A fitted model's guesses for known or invented materials (not first-principles results)

ML-r²SCAN run on Ti4VCo5 [P4/mmm] finished: volume-specific absorption cross-section σ_abs/V of a small sphere in H₂O (700–1350 nm) = 5.2 μm²/μm³
ML-r²SCAN run on Ta3Co3GaSn2 [Imm2] finished: volume-specific absorption cross-section σ_abs/V of a small sphere in H₂O (700–1350 nm) = 2.6 μm²/μm³
ML-r²SCAN run on Pt2CoNi9 [P4/mmm] finished: volume-specific absorption cross-section σ_abs/V of a small sphere in H₂O (700–1350 nm) = 3.2 μm²/μm³
ML-r²SCAN run on SrIn2Ge2 [P-3m1] finished: volume-specific absorption cross-section σ_abs/V of a small sphere in H₂O (700–1350 nm) = 1.6 μm²/μm³
ML-r²SCAN run on Ba3Zn3In2 [Cmcm] finished: volume-specific absorption cross-section σ_abs/V of a small sphere in H₂O (700–1350 nm) = 6.5 μm²/μm³
ML-r²SCAN run on Zr2Ga6IrPt6 [Pmc21] finished: volume-specific absorption cross-section σ_abs/V of a small sphere in H₂O (700–1350 nm) = 4.7 μm²/μm³
ML-r²SCAN run on Y2IrSn8 [P4/mmm] finished: volume-specific absorption cross-section σ_abs/V of a small sphere in H₂O (700–1350 nm) = 3.1 μm²/μm³
ML-r²SCAN run on CrGe4Pd2Ru3Rh6 [I-4m2] finished: volume-specific absorption cross-section σ_abs/V of a small sphere in H₂O (700–1350 nm) = 3.2 μm²/μm³